Estimated by a model fitted to DFT

GeO2 in P42/mnm, C_O-V_O pair carrying total charge 0, rutile by surrogate r2SCAN => long-range migration barrier 2.84 eV
ZnTe in F-43m, mobile interstitial Sn, q = -2, zinc-blende by surrogate r2SCAN => migration barrier 0.85 eV
tetragonal ZrO2, S interstitial [0] by ML-predicted r2SCAN => rate-limiting migration barrier 0.92 eV